Estimates for ideal, clean interfaces

Compound & Functional & Interfacial work of separation [J m-2] \\
\hline
Cu (100) [Fm-3m] deposited on Ca (111) [Fm-3m] & ML-estimated r2SCAN+rVV10 & 2.19 \\